ML-HSE06 hybrid DFT predicts that CoLi2C (#191) has a predicted band gap of 0.00 eV.

ML-HSEsol predicts that Sn4Rb2TeBr8 (#87) has a high-frequency dielectric constant of 4.61.

ML-r²SCAN+rVV10 predicts that the tetragonal AgLaOS (001)/tetragonal TiH2 (112) interface (remark: this method failed a lab check) has an interfacial work of separation of 1.79 J/m^2.

an ML model of the study of adsorption in HSE06 (starting from r²SCAN+rVV10's structures) gives a (113)-oriented surface of Co5ZnP3 (#63) a HSE06-calculated hydrogen adsorption energy ΔE_H of -0.75 eV.